Output of a DFT surrogate (not simulated directly).

Compound	Symmetry	Theory	Remark	Result
Ca₃AgPd₆Pt₂	R3m	ML-r2SCAN	-	predicted energy band gap 0.00 eV
silicon lanthanum calcium oxide glass (Si₀.₅₉La₀.₃₅Ca₀.₀₆O₁.₇₆₅)	-	ML-r2SCAN+rVV10	a learned potential made the glass	modulus of elasticity in tension 73 GPa